A machine-learned model estimated all of the following values to approximate the stated functional; they are not calculations or measurements. Some random noise has been added.

Based on ML-HSE06, the complex binding energy (neutral defects, > 0 is attractive) for As on F's site next to interstitial S in CaF2 (Fm-3m) is estimated at 4.5 eV.
If ML-HSE06 is used for C on Si's site next to Ru on Hf's site in HfSiO4 (I41/amd), the resulting binding energy (positive if they attract) (between neutral defects) is 1.09 eV.
Going by ML-HSE06, the complex binding energy for neutral pair from neutral constituents (isolated defects minus complex) for a Cl-for-O substitution next to Cl in an interstitial position in θ-aluminium oxide (No. 12) should be 3.3 eV.
For a system consisting of a single gold adatom and the carbon adatom side by side in monolayer WSe2, the ML-HSE06 neutral-pair binding energy is 1.2 eV.
Q: What is the ML-HSE06 binding energy (positive if they attract) (between neutral defects) for P on Al's site next to P on Al's site in wurtzite AlN (P63mc)? A: about 0.0 eV.
As for the Pt_i–Co_Si center in zircon (ZrSiO4), the binding energy (positive if they attract) (between neutral defects) with ML-HSE06 comes out at 5.16 eV.
[ML-HSE06] The E_bind (neutral pair from neutral constituents, energy released on pairing) for a complex of a manganese interstitial and a chlorine interstitial in ZrSiO4 (I41/amd) is 5.1 eV.
Note that the ML-HSE06 pairing energy for neutral pair from neutral constituents (energy released on pairing) for a zinc interstitial adjacent to a sulfur interstitial (Znᵢ–Sᵢ) in zinc-blende GaAs is 1.2 eV.
Note on a pair made of interstitial Sc and interstitial Pt in zinc-blende TeZn: complex binding energy (neutral pair from neutral constituents, positive means attraction) with ML-HSE06 is 1.6 eV.
We report the ML-HSE06 complex binding energy (neutral defects, positive if bound) for N on O's site next to Te on O's site in cubic Sc2O3 (Ia-3) as 1.14 eV.
In ML-HSE06, the binding energy (neutral defects, energy released on pairing) associated with the Mn_i–N_i center in beta-gallium oxide (No. 12) is 4.5 eV.
